Learned estimates of DFT results:

ML-DFT-r2SCAN run on TmFePt4(100) surface in F-43m finished: E_ad of H using r²SCAN = -0.82 eV
ML-DFT-r2SCAN run on NiRhGe2(100) surface in Pmn2_1 finished: E_ad of F using r²SCAN = -0.77 eV
an ML model of the study of adsorption in HSE06+D4 (starting from r²SCAN's structures) run on C6H13NO4(010) surface in P2/c finished: ΔE_H* (HSE06+D4) = 1.32 eV
ML-DFT-r2SCAN run on ScInGe2 in I4/mmm, (105) surface finished: E_ad of F using r²SCAN = -1.84 eV
ML-DFT-r2SCAN run on RaAg2FeSb(111) surface in P4/nmm finished: E_ad of H using r²SCAN = -0.46 eV
an ML model of the study of adsorption in HSE06 (starting from r²SCAN's structures) run on VRu12CuZn2(102) surface in P4/mmm finished: ΔE_H* (HSE06) = -0.84 eV
ML-DFT-r2SCAN run on LaFe2(10-10) surface in P6_3/mmc finished: E_ad of O using r²SCAN = -2.74 eV
an ML model of the study of adsorption in HSE06+D4 (starting from r²SCAN's structures) run on In4As3N(221) surface in P-43m finished: ΔE_Cl* (HSE06+D4) = -0.98 eV